Rough figures, taken from calculations and perturbed at random.

We report the approximate HSE06 binding energy (positive if they attract) (between neutral defects) for the Al–Hf complex (Al_Ge–Hf_Ge) in alpha-quartz germanium oxide (P3₁21, trigonal) as about 0.20 eV.
When the Al–Sb complex (Al_Ge–Sb_Ge) in argutite (germanium oxide) is treated with approximate HSE06, the binding energy (positive if they attract) (between neutral defects) is about 3.67 eV.
The approximate HSE06 prediction for the binding energy (positive if they attract) (between neutral defects) of the Sn–vacancy complex (Sn_Ga–V_In) in InGaZnO₄ (IGZO) (P2/m, monoclinic, ordered alloy) (remark: Sn_Ga–v_In(0) can rearrange into a lower defect; Sn_Ga–v_In can rearrange into a lower defect; the host may rearrange around v_In(0)) is 1.76 eV.
Our approximate HSE06 estimate of the binding energy (positive if they attract) (between neutral defects) for the Ca–Cu complex (Ca_Al–Cuᵢ) in corundum (aluminium oxide) is about 7.2 eV.
The approximate HSE06 result for the binding energy (positive if they attract) (between neutral defects) of F on O's site next to a vacancy of O in HfO2 (Pca21) is 1.19 eV.
According to approximate HSE06, the binding energy (positive if they attract) (between neutral defects) for the Sb–vacancy complex (Sb_Ge–V_O) in tetragonal germanium oxide equals 1.09 eV.
